Task: estimate the ML-r²SCAN result for FeAsTe (Pm).
Answer: e⁻ polaron eff. mass 1.7 m_0